Learned estimates of DFT results for possibly hypothetical materials (not calculations).

ML-r²SCAN run on Al5As3Te3 [Cm], neutral Al vacancy, Al-rich finished: defect formation enthalpy ΔH_f = 2.73 eV